ML-DFT (r2SCAN) predicts that Ru3Hf in contact with a-SiO2 (remark: a learned potential made the glass) has a unrelaxed work of separation of 1.58 J/m². ML-DFT (r2SCAN) gives Co3Y on amorphous HfSiO4 with 2 O/nm² between them (remark: a learned potential made the glass; this method failed a lab check) an effective work function of 3.90 eV. ML-r2SCAN+rVV10 gives two-layer Bi2Te2Se (remark: this method failed a lab check) a work of separation of 0.294 J/m². ML-DFT (r2SCAN) gives ordered Ge0.25Si0.75C(0 0 1) in #115 an ionization energy of 5.06 eV. ML-r2SCAN with HSE06 band edges gives the point defect N_i in Sn4C2N6O3 in #2 (remark: further charges may be stable) a transition level above valence band (0/-1) of 0.96 eV. ML-r2SCAN with HSE06's shift predicts that amorphous Al-Hf-O-N (cation ratio Al:Hf = 55:45, N/(N+O) = 0.5) (remark: a learned potential made the glass; this method failed a lab check) has a predicted Tauc gap of 3.72 eV. ML-r2SCAN+rVV10 gives NaBiTeS in #166 a mean lattice thermal conductivity with one isotope of each element at 300 K by the Boltzmann equation in r2SCAN of 1.18 W/(m K). ML-r2SCAN+rVV10 gives ordered Rb1.5Na0.5ThS3(1 0 0) in #12 a surface energy of 0.45 J/m².